# Machine-learning estimates for possibly hypothetical materials (not calculations)

ML-r²SCAN+SOC run on K3VO2Se2 (space group P21/c) finished: linear spin-splitting coefficient for holes = 0.0000 eV Å
ML-r²SCAN+SOC run on hexagonal RhAlO₃ (space group P6₃/mmc) finished: linear spin-splitting coefficient for holes = 0.0000 eV Å
ML-r²SCAN+SOC run on tetragonal BiFeGa₆Te₁₀S₆ (space group I4₁/amd) finished: linear spin-splitting coefficient for holes = 0.0000 eV Å
ML-r²SCAN+SOC run on monoclinic Os₂KICl₂ (space group P2₁/m) finished: linear spin-splitting coefficient for holes = 0.0000 eV Å
ML-r²SCAN+SOC run on monoclinic Ac₄H₄CaO₆ (space group P2₁/c) finished: linear spin-splitting coefficient for holes = 0.0000 eV Å
ML-r²SCAN+SOC run on LuF3 (space group R-3) finished: linear spin-splitting coefficient for holes = 0.0000 eV Å
ML-r²SCAN+SOC run on triclinic C₈H₆N₆O₅ (space group P1̄) finished: linear spin-splitting coefficient for holes = 0.0000 eV Å
ML-r²SCAN+SOC run on CaTiRuO7 (space group Pca21) finished: linear spin-splitting coefficient for holes = 0.0523 eV Å
ML-r²SCAN+SOC run on monoclinic Li₄Fr₂S₃ (space group C2/m) finished: linear spin-splitting coefficient for holes = 0.0000 eV Å
ML-r²SCAN+SOC run on Tb2HS4 (space group P21/c) finished: linear spin-splitting coefficient for holes = 0.0000 eV Å
ML-r²SCAN+SOC run on CsNaLi6Si2O8 (space group C2/m) finished: linear spin-splitting coefficient for holes = 0.0000 eV Å
ML-r²SCAN+SOC run on orthorhombic Bi₆O₇Cl₃F (space group Pnma) finished: linear spin-splitting coefficient for holes = 0.0000 eV Å